Formula & Space group & Case & Functional & Vacuum work function [eV] \\
\hline
Sc$_{2}$Re$_{4}$Si$_{5}$ & Ibam & (101) slab & ML-r2SCAN meta-GGA & 4.31 \\
Sc4Ti3Mn8Si13 & C2/c & (001) surface & ML-r2SCAN meta-GGA & 4.02 \\
CoTa3Ge4 & I4/mmm & (103) surface & ML-r2SCAN meta-GGA & 4.42 \\
AuAg$_{2}$BiN & P4/nmm & (100) slab & ML-r2SCAN+rVV10 & 4.42 \\
CsCl-type ZrPt & - & (310) slab & ML-GGA-PBEsol & 3.81 \\
Sc$_{2}$TcGe & Fm$\bar{3}$m & (210) slab & ML-r2SCAN meta-GGA & 3.49 \\
Sm$_{3}$Sc$_{2}$Sn$_{3}$ & Cmcm & (111) slab & ML-r2SCAN meta-GGA & 3.26 \\
Sc$_{28}$Ga$_{2}$Cu$_{20}$Ag$_{7}$ & Imm2 & (010) slab & ML-r2SCAN meta-GGA & 3.60 \\
Ba$_{2}$Al$_{3}$Si & P4/nmm & (101) slab & ML-r2SCAN meta-GGA & 2.49 \\
Nb$_{2}$SeBe & P4/mmm & (100) slab & ML-r2SCAN meta-GGA & 4.11 \\
Th2NiPd10 & Pbam & (100) surface & ML-r2SCAN meta-GGA & 4.33 \\
NaBa3In & Cmcm & (110) surface & ML-r2SCAN+rVV10 & 2.40 \\
Cu$_{2}$MoO$_{3}$ & P2$_{1}$/m & (101) slab & ML-r2SCAN meta-GGA & 4.76 \\
CoSn3 & Cmce & (001) surface & ML-r2SCAN meta-GGA & 4.31 \\
TiWCo$_{6}$ & P4/mmm & (112) slab & ML-r2SCAN meta-GGA & 4.92 \\
Ba$_{3}$SrFe$_{4}$N$_{8}$ & P2$_{1}$/c & (10$\bar{1}$) slab & ML-GGA-PBEsol & 2.42 \\
TiTaSi & Fddd & (131) slab & ML-r2SCAN meta-GGA & 4.30 \\
ZrPtGe & Pnma & (102) slab & ML-r2SCAN meta-GGA & 3.97 \\
V$_{4}$W$_{4}$Rh$_{3}$ & C2/m & (311) slab & ML-r2SCAN meta-GGA & 4.72 \\
La$_{2}$Ru$_{5}$Si$_{4}$ & Fmmm & (010) slab & ML-r2SCAN meta-GGA & 2.93 \\
Li$_{2}$Te$_{3}$ & P2$_{1}$/m & (100) slab & ML-r2SCAN+rVV10 & 4.94 \\
Sc3Rh4Hg & R-3m & (11-23) surface & ML-GGA-PBEsol & 3.91 \\
ZrMoC$_{2}$ & R$\bar{3}$m & (10$\bar{1}$4) slab & ML-r2SCAN meta-GGA & 3.55 \\
ZrCoPdAl & Pmm2 & (111) slab & ML-r2SCAN meta-GGA & 4.01 \\